monoclinic lithium chromium tin oxide LiCrSn2O6 (11-1) surface (C2/c), from the bulk band edges by ML-DFT-HSE06 -> VBM depth below vacuum 7.35 eV
hexagonal barium iron manganese oxide BaFeMn2O6 (10-10) surface (P63/mmc), from the bulk band edges by ML-r2SCAN+U -> VBM depth below vacuum 4.27 eV
monoclinic calcium tin telluride CaSnTe2 (11-1) surface (P21/c), from the bulk band edges by ML-DFT-HSE06 -> VBM depth below vacuum 4.59 eV
hexagonal sodium gallium aluminum oxide NaGa4Al7O16 (0001) surface (P63/mmc), from the bulk band edges by ML-DFT-HSE06 -> VBM depth below vacuum 5.54 eV
Li4Fe2O5 (P21/c), (001) surface, from the bulk band edges by ML-r2SCAN+U -> VBM depth below vacuum 4.87 eV
monoclinic cadmium zinc arsenide Cd2ZnAs6 (102) surface (P2), from the bulk band edges by ML-r2SCAN+rVV10 -> VBM depth below vacuum 4.99 eV
Cs2Mg3S4 (C2/c), (001) surface, from the bulk band edges by ML-DFT-HSE06 -> VBM depth below vacuum 4.78 eV
tetragonal Y2HfN2Se2 (100) surface (I41/acd), from the bulk band edges by ML-DFT-HSE06 -> VBM depth below vacuum 4.85 eV
rhombohedral cadmium orthogermanate (0001) surface (R-3), from the bulk band edges by ML-DFT-r2SCAN -> VBM depth below vacuum 6.46 eV
orthorhombic Li5NCl2 (001) surface (Immm), from the bulk band edges by ML-DFT-r2SCAN -> VBM depth below vacuum 4.26 eV
orthorhombic silver titanium niobium oxide AgTiNbO5 (010) surface (Pnma), from the bulk band edges by ML-DFT-r2SCAN -> VBM depth below vacuum 6.46 eV
rhombohedral Bi2Te2S (11-23) surface (R-3m), from the bulk band edges by ML-r2SCAN+rVV10 -> VBM depth below vacuum 5.04 eV
cubic perovskite rubidium calcium fluoride (210) surface, from the bulk band edges by ML-DFT-HSE06 -> VBM depth below vacuum 8.29 eV
trigonal strontium niobium oxide Sr5Nb4O15 (10-10) surface (P-3c1), from the bulk band edges by ML-DFT-r2SCAN -> VBM depth below vacuum 6.10 eV
monoclinic tin niobium oxide SnNb2O7 (010) surface (C2/c), from the bulk band edges by ML-DFT-r2SCAN -> VBM depth below vacuum 7.87 eV
FrLuPo2 (R-3m), (01-18) surface, from the bulk band edges by ML-DFT-HSE06 -> VBM depth below vacuum 4.08 eV
trigonal barium calcium indium sulfide BaCaIn2S5 (0001) surface (P-3m1), from the bulk band edges by ML-DFT-r2SCAN -> VBM depth below vacuum 5.25 eV
orthorhombic NH4LiSeO4 (120) surface (Pna21), from the bulk band edges by ML-DFT-r2SCAN -> VBM depth below vacuum 6.99 eV
Zn4Ti3O10 (Pbca), (100) surface, from the bulk band edges by ML-DFT-HSE06 -> VBM depth below vacuum 7.58 eV
triclinic Ba2ZnFeSb2F2 (010) surface (P-1), from the bulk band edges by ML-DFT-HSE06 -> VBM depth below vacuum 3.38 eV
NaCeP4O12 (C2/c), (20-1) surface, from the bulk band edges by ML-r2SCAN+U -> VBM depth below vacuum 6.34 eV
CaY2SnO6 (R-3), (0001) surface, from the bulk band edges by ML-DFT-r2SCAN -> VBM depth below vacuum 4.13 eV
Zn2V2O7 (P-1), (001) surface, from the bulk band edges by ML-DFT-r2SCAN -> VBM depth below vacuum 7.43 eV
Sr2InNbO6 (P21/c), (10-1) surface, from the bulk band edges by ML-DFT-r2SCAN -> VBM depth below vacuum 6.71 eV
Ca2YInS5 (Cmc21), (010) surface, from the bulk band edges by ML-r2SCAN+rVV10 -> VBM depth below vacuum 6.62 eV
orthorhombic cobalt gallium oxide CoGaO3 (010) surface (Pna21), from the bulk band edges by ML-DFT-HSE06 -> VBM depth below vacuum 8.34 eV
orthorhombic thorium molybdenum oxide ThMo2O6 (013) surface (Pnma), from the bulk band edges by ML-DFT-r2SCAN -> VBM depth below vacuum 4.83 eV
monoclinic rubidium plutonium sulfide Rb2PuS3 (11-2) surface (C2/m), from the bulk band edges by ML-r2SCAN+rVV10 -> VBM depth below vacuum 4.37 eV
rhombohedral BaCd2(VO4)2 (01-12) surface (R-3), from the bulk band edges by ML-DFT-HSE06 -> VBM depth below vacuum 7.84 eV
monoclinic CsAu(SO4)2 (110) surface (P21/c), from the bulk band edges by ML-DFT-HSE06 -> VBM depth below vacuum 8.77 eV
BaCr2(P2O7)2 (P-1), (001) surface, from the bulk band edges by ML-r2SCAN+U -> VBM depth below vacuum 7.43 eV
tetragonal cesium calcium hydride Cs3CaH5 (100) surface (I4/mcm), from the bulk band edges by ML-DFT-HSE06 -> VBM depth below vacuum 3.58 eV